Output of a DFT surrogate for known or invented materials (not simulated directly)

According to ML-HSE06 with spin–orbit coupling, the Al0.25Ga0.75As0.5Sb0.5/Hg0.3125Zn0.6875Se0.125Te0.875 interface on a (110) GaSb substrate (remark: this method failed a lab check) has an electron barrier from Al0.25Ga0.75As0.5Sb0.5 into Hg0.3125Zn0.6875Se0.125Te0.875 of 0.30 eV. According to ML-r2SCAN+rVV10, layered antiperovskite Na4OI2(001)/cubic PbS(110) (remark: this method failed a lab check) has a work per unit area to separate the interface into two free surfaces of 0.30 J/m². According to ML-r2SCAN with HSE06 band edges, Gd_Sn in BaSnF6 in R-3, rhombohedral (in the growth that favours it most) (remark: further charges may be stable) has a defect formation energy with EF halfway between the VBM and CBM of 0.16 eV. According to ML-r2SCAN, Mo alloyed with Ni (T = 800 K) has an intergranular segregation free energy of -1.19 eV.